Machine-learning estimates, not calculations

1. TiAl (110) (P4/mmm) on top of Sr2PdO3 (001) (Immm): surrogate r2SCAN+rVV10 (remark: this method failed a lab check: work of separation) work of separation 1.73 J/m2
2. ZrTe2 (0001) (P-3m1) on top of BaI2 (001) (Pnma): surrogate r2SCAN+rVV10 (remark: this method failed a lab check: work of separation) work of separation 0.23 J/m2